Surrogate-model predictions for real and hypothetical materials:

Q: What does ML-PBEsol give for N$_{3}$Nd$_{6}$Si$_{2}$W in P$\bar{3}$m1?
A: The bulk modulus is 103 GPa.